Estimated by a model fitted to DFT

According to ML-estimated r²SCAN+rVV10, Pnma Ni2Si(100) on Fm-3m Al(111) has a work of separation per unit area of 3.6 J/m².